Q: What does ML-r2SCAN+rVV10 give for the (110) surface of MgCd2BeS4 in I-4 (from the bulk band edges)?
A: The valence band maximum below the vacuum level is 6.51 eV.

Task: estimate the ML-r2SCAN+rVV10 result for monoclinic Lu2ZnHgO5 in Pc, no. 7.
Answer: average lattice thermal conductivity κ_L at 300 K without isotope scattering (Boltzmann transport equation, r2SCAN) 4.1 W/m-K

Q: What does ML-r2SCAN and r2SCAN+rVV10 give for hexagonal W3Se2S4 in P-6m2, no. 187?
A: The ε_s is 10.6.

Task: estimate the ML-r2SCAN meta-GGA result for amorphous silicon yttrium titanium oxide (Y/(Si+Y+Ti) = 0.08, Ti/(Si+Y+Ti) = 0.07) (remark: a learned potential made the glass).
Answer: form. energy -3.00 eV per atom

Task: estimate the ML-r2SCAN meta-GGA result for TaAl4InNi3Pt7 in P4mm.
Answer: free-carrier plasma frequency 4.08 eV

Task: estimate the ML-HSE06+SOC result for the In0.125Ga0.875As0.3125Sb0.6875/In0.125Ga0.875As0.125Sb0.875 interface, (001) orientation, at the in-plane lattice constant of GaAs (remark: this method failed a lab check).
Answer: VBO (In0.125Ga0.875As0.3125Sb0.6875 − In0.125Ga0.875As0.125Sb0.875) -0.18 eV

Q: What does ML-r2SCAN meta-GGA give for tetragonal GaPSe4 in I-4, no. 82?
A: The enthalpy of formation is -0.34 eV per atom.

Q: What does ML-r2SCAN meta-GGA give for monoclinic Sr3Ag5Te15S3 in C2, no. 5?
A: The shear modulus G is 12.1 GPa.

Q: What does ML-r2SCAN meta-GGA give for orthorhombic SrNbGePt8(010) surface in Cmmm, no. 65?
A: The surface energy is 1.23 J/m^2.

Q: What does ML-r2SCAN+rVV10 give for the L12 ThRh3 (110)/cubic Si (110) interface, fit 2 (remark: this method failed a lab check)?
A: The work per unit area to separate the interface into two free surfaces is 4.63 J/m^2.

Task: estimate the ML-r2SCAN meta-GGA result for TiSc6Nb5 in Immm.
Answer: compression modulus 89 GPa

Q: What does ML-r2SCAN+rVV10 give for the cubic CaO (100)/hcp Os (10-11) interface, fit 3 (remark: this method failed a lab check)?
A: The work per unit area to separate the interface into two free surfaces is 1.45 J/m^2.

Q: What does ML-r2SCAN+rVV10 give for triclinic C20H24P2 in P-1, no. 2?
A: The m_e* is 3.5 m₀.

Task: estimate the ML-r2SCAN meta-GGA result for amorphous WBaOx (W:Ba = 61:39) (remark: a learned potential made the glass).
Answer: ε_s 10.5

Q: What does ML-r2SCAN+rVV10, averaged at 300 K give for tetragonal AlGeBiO6 in P4_2nm, no. 102?
A: The avg. m_h* is 1.56 m₀.

Task: estimate the ML-r2SCAN meta-GGA result for CuAg2Zn3 in P-3m1.
Answer: shear modulus G 28.3 GPa